# A fitted model's guesses for materials that may not exist

Q: What does ML-r2SCAN+rVV10 with HSE06 band edges give for Mg(0001)/Ga<sub>2</sub>O<sub>3</sub>(100) (β-gallia structure)?
A: The Schottky barrier Φ<sub>n</sub> is -0.10 eV.

Task: estimate the ML-r2SCAN+rVV10 with HSE06 band edges result for Ni(001)/TiO2-terminated BaTiO<sub>3</sub>(001) (cubic perovskite type).
Answer: Schottky barrier Φ<sub>n</sub> 0.14 eV

Task: estimate the ML-r2SCAN+rVV10 with HSE06 band edges result for Pt<sub>3</sub>Sn(111)/LaPO<sub>4</sub>(001) (monazite type).
Answer: Schottky barrier Φ<sub>n</sub> 3.88 eV

Q: What does ML-r2SCAN+rVV10 with HSE06 band edges give for NiAl(110)/YAlO<sub>3</sub>(001) (orthorhombic perovskite type)?
A: The Schottky barrier Φ<sub>n</sub> is 3.33 eV.

Task: estimate the ML-r2SCAN+rVV10 with HSE06 band edges result for Zn(0001) on In2O3(110) (bixbyite structure).
Answer: Schottky barrier Φ<sub>n</sub> -0.18 eV

Q: What does ML-r2SCAN+rVV10 with HSE06 band edges give for Pd(001)/CaTiO<sub>3</sub>(100) (orthorhombic perovskite type)?
A: The Schottky barrier Φ<sub>n</sub> is 0.61 eV.

Task: estimate the ML-r2SCAN+rVV10 with HSE06 band edges result for Ir(001)/Ta<sub>3</sub>N<sub>5</sub>(110) (pseudobrookite type).
Answer: Schottky barrier Φ<sub>n</sub> 0.77 eV

Task: estimate the ML-r2SCAN+rVV10 with HSE06 band edges result for Rh(001)/MgO(001) (rock salt type).
Answer: Schottky barrier Φ<sub>n</sub> 3.75 eV

Q: What does ML-r2SCAN+rVV10 with HSE06 band edges give for Ni(111)/BaWO<sub>4</sub>(101) (scheelite type)?
A: The Schottky barrier Φ<sub>n</sub> is 2.50 eV.

Q: What does ML-r2SCAN+rVV10 with HSE06 band edges give for Ta(110)/LaInO<sub>3</sub>(010) (orthorhombic perovskite type)?
A: The Schottky barrier Φ<sub>n</sub> is 0.92 eV.

Q: What does ML-r2SCAN+rVV10 with HSE06 band edges give for CuZn(110)/GeO<sub>2</sub>(101) (rutile structure)?
A: The Schottky barrier Φ<sub>n</sub> is 0.61 eV.

Task: estimate the ML-r2SCAN+rVV10 with HSE06 band edges result for Al(111)/KBr(001) (rock salt type).
Answer: Schottky barrier Φ<sub>n</sub> 2.39 eV

Q: What does ML-r2SCAN+rVV10 with HSE06 band edges give for Zn(0001)/GaPO<sub>4</sub>(01−12) (berlinite type)?
A: The Schottky barrier Φ<sub>n</sub> is 2.13 eV.

Task: estimate the ML-r2SCAN+rVV10 with HSE06 band edges result for Na(110)/Li<sub>3</sub>PO<sub>4</sub>(110) (lithiophosphate type).
Answer: Schottky barrier Φ<sub>n</sub> 2.92 eV

Task: estimate the ML-r2SCAN+rVV10 with HSE06 band edges result for Ru(0001) on SrMoO4(112) (scheelite structure).
Answer: Schottky barrier Φ<sub>n</sub> 1.07 eV

Task: estimate the ML-r2SCAN+rVV10 with HSE06 band edges result for Ti(0001)/ZnF<sub>2</sub>(110) (rutile type).
Answer: Schottky barrier Φ<sub>n</sub> 1.13 eV

Q: What does ML-r2SCAN+rVV10 with HSE06 band edges give for Fe(110)/BaO(110) (rock salt type)?
A: The Schottky barrier Φ<sub>n</sub> is 0.14 eV.

Task: estimate the ML-r2SCAN+rVV10 with HSE06 band edges result for Pt<sub>3</sub>Sn(111)/Sc<sub>2</sub>O<sub>3</sub>(110) (bixbyite type).
Answer: Schottky barrier Φ<sub>n</sub> 2.86 eV

Task: estimate the ML-r2SCAN+rVV10 with HSE06 band edges result for Os(0001) on LiF(001) (rock salt structure).
Answer: Schottky barrier Φ<sub>n</sub> 6.63 eV

Q: What does ML-r2SCAN+rVV10 with HSE06 band edges give for Cd(0001) on InTaO4(010) (wolframite structure)?
A: The Schottky barrier Φ<sub>n</sub> is 1.85 eV.

Q: What does ML-r2SCAN+rVV10 with HSE06 band edges give for Ni(111)/CaTiO<sub>3</sub>(100) (orthorhombic perovskite type)?
A: The Schottky barrier Φ<sub>n</sub> is 0.24 eV.

Q: What does ML-r2SCAN+rVV10 with HSE06 band edges give for TiN(001)/LaGaO<sub>3</sub>(010) (orthorhombic perovskite type)?
A: The Schottky barrier Φ<sub>n</sub> is 1.81 eV.

Task: estimate the ML-r2SCAN+rVV10 with HSE06 band edges result for Pb(111)/SnO<sub>2</sub>(110) (rutile type).
Answer: Schottky barrier Φ<sub>n</sub> -0.46 eV

Task: estimate the ML-r2SCAN+rVV10 with HSE06 band edges result for Ta(110)/CaTiO<sub>3</sub>(001) (orthorhombic perovskite type).
Answer: Schottky barrier Φ<sub>n</sub> -0.01 eV